Estimates for ideal, clean interfaces

With ML-r2SCAN+rVV10, we obtain for P63/mcm Hf5Si3(10-10) with an Im-3m niobium(110) overlayer a work per unit area to separate the interface into two free surfaces of 4.19 J m-2.

Calculations on R-3m barium hexafluorosilicate (10-10) with a P6/mmm yttrium diboride (10-11) overlayer with ML-r2SCAN+rVV10 (remark: this method failed a lab check: work of separation) yield a work per unit area to separate the interface into two free surfaces of 0.77 J m-2.

With ML-r2SCAN+rVV10, we obtain for P4/mmm FePt(100) on R-3m Ba3P2O8(0001) (remark: this method failed a lab check: work of separation) a work per unit area to separate the interface into two free surfaces of 0.27 J m-2.

Calculations on Cm boron carbide (010) with an I41md niobium phosphide (101) overlayer with ML-r2SCAN+rVV10 (remark: this method failed a lab check: work of separation) yield a work per unit area to separate the interface into two free surfaces of 3.28 J m-2.

With ML-r2SCAN+rVV10, we obtain for Im-3m Li(100) on P42/nmc HfO2(100) (remark: this method failed a lab check: work of separation) a work per unit area to separate the interface into two free surfaces of 1.52 J m-2.

Calculations on P4/mmm CoPt(100) on Pnma Ru2Si(010) with ML-r2SCAN+rVV10 yield a work per unit area to separate the interface into two free surfaces of 4.31 J m-2.

Calculations on P42/mnm tin dioxide (110) with a P-62m Pt2Ge(10-11) overlayer with ML-r2SCAN+rVV10 (remark: this method failed a lab check: work of separation) yield a work per unit area to separate the interface into two free surfaces of 1.84 J m-2.

Calculations on Pm-3m Ba3SnO(110) with a Pm-3n Nb3Au(100) overlayer with ML-r2SCAN+rVV10 yield a work per unit area to separate the interface into two free surfaces of 1.53 J m-2.

Calculations on I4/mmm Ca4Sb2O(001) with a Pnnm platinum digermanide (010) overlayer with ML-r2SCAN+rVV10 (remark: this method failed a lab check: work of separation) yield a work per unit area to separate the interface into two free surfaces of 0.94 J m-2.

With ML-r2SCAN+rVV10, we obtain for Fd-3m MgCu2(110) with a Pm-3n trivanadium silicide (100) overlayer a work per unit area to separate the interface into two free surfaces of 3.27 J m-2.

With ML-r2SCAN+rVV10, we obtain for R-3m RbHoS2(10-14) with a P42/mnm tin dioxide (101) overlayer a work per unit area to separate the interface into two free surfaces of 0.89 J m-2.

With ML-r2SCAN+rVV10, we obtain for Fd-3m carbon(110) with a F-43m TiPtSn(110) overlayer a work per unit area to separate the interface into two free surfaces of 3.75 J m-2.

With ML-r2SCAN+rVV10, we obtain for Fd-3m carbon(111) with a Fm-3m dirhodium phosphide (111) overlayer (remark: this method failed a lab check: work of separation) a work per unit area to separate the interface into two free surfaces of 3.94 J m-2.

Calculations on Im-3m potassium(100) with a P63/mcm Ta5N6(10-10) overlayer with ML-r2SCAN+rVV10 yield a work per unit area to separate the interface into two free surfaces of 1.29 J m-2.

With ML-r2SCAN+rVV10, we obtain for R32 Ni3Se2(01-12) on P-4m2 InGaP2(100) [zincblende (110)] (remark: this method failed a lab check: work of separation) a work per unit area to separate the interface into two free surfaces of 1.46 J m-2.

Calculations on I4/mmm lithium cyanamide (101) with a P63/mmc ruthenium(10-10) overlayer with ML-r2SCAN+rVV10 (remark: this method failed a lab check: work of separation) yield a work per unit area to separate the interface into two free surfaces of 0.95 J m-2.

Calculations on Pbam calcium orthostannate (010) with a P6/mmm SrAg5(0001) overlayer with ML-r2SCAN+rVV10 (remark: this method failed a lab check: work of separation) yield a work per unit area to separate the interface into two free surfaces of 1.8 J m-2.

Calculations on the bismite-structured bismuth oxide (010)–titanium(0001) interface with ML-r2SCAN+rVV10 (remark: this method failed a lab check: a work of adhesion's change between two substrates) yield a reversible work per unit area to separate the interface into two free surfaces of 3.57 J m-2.

With ML-r2SCAN+rVV10, we obtain for R-3m NaInS2(10-14) with an I-42d copper aluminum diselenide (110) overlayer a work per unit area to separate the interface into two free surfaces of 0.6 J m-2.

Calculations on Fm-3m NaF(100) on F-43m BeSe(100) with ML-r2SCAN+rVV10 yield a work per unit area to separate the interface into two free surfaces of 0.7 J m-2.

With ML-r2SCAN+rVV10, we obtain for P63/mmc holmium(10-10) with a P6/mmm LaCu2(0001) overlayer a work per unit area to separate the interface into two free surfaces of 2.93 J m-2.

With ML-r2SCAN+rVV10, we obtain for Pnma LaAsTe(001) with a P63/mmc magnesium(0001) overlayer (remark: this method failed a lab check: work of separation) a work per unit area to separate the interface into two free surfaces of 0.85 J m-2.

With ML-r2SCAN+rVV10, we obtain for Fm-3m calcium fluoride (111) with a Pm-3n trimolybdenum silicide (111) overlayer (remark: this method failed a lab check: work of separation) a work per unit area to separate the interface into two free surfaces of 1.28 J m-2.

With ML-r2SCAN+rVV10, we obtain for P63/mmc SrIn2P2(0001) with an I4/m Ta4N5(100) overlayer (remark: this method failed a lab check: work of separation) a work per unit area to separate the interface into two free surfaces of 2.25 J m-2.

Calculations on C2/m NbTe2(20-1) on R-3m Sb(0001) with ML-r2SCAN+rVV10 yield a work per unit area to separate the interface into two free surfaces of 0.34 J m-2.

With ML-r2SCAN+rVV10, we obtain for Pnma gadolinium orthogallate (110) with a P-3m1 titanium diselenide (0001) overlayer (remark: this method failed a lab check: work of separation) a work per unit area to separate the interface into two free surfaces of 0.57 J m-2.

Calculations on P213 cobalt monosilicide (111) with a P6/mmm SrPd5(0001) overlayer with ML-r2SCAN+rVV10 yield a work per unit area to separate the interface into two free surfaces of 3.92 J m-2.

Calculations on Pm-3m CuAu3(100) on I4/mmm WSi2(001) with ML-r2SCAN+rVV10 yield a work per unit area to separate the interface into two free surfaces of 3.03 J m-2.

With ML-r2SCAN+rVV10, we obtain for P63/mmc ScTe(10-10) on Pnma TiB(210) a work per unit area to separate the interface into two free surfaces of 1.38 J m-2.

With ML-r2SCAN+rVV10, we obtain for R-3c Ga2O3(01-12) on Fm-3m Rb2TeCl6(100) a work per unit area to separate the interface into two free surfaces of 0.35 J m-2.

Calculations on Pmc21 AlGaN2(100) [wurtzite (11-20)] with a C2/m Pt3Si(11-1) overlayer with ML-r2SCAN+rVV10 (remark: this method failed a lab check: work of separation) yield a work per unit area to separate the interface into two free surfaces of 2.71 J m-2.

With ML-r2SCAN+rVV10, we obtain for Fm-3m Pt(111) on Pm-3m PaIr3(100) a work per unit area to separate the interface into two free surfaces of 4.8 J m-2.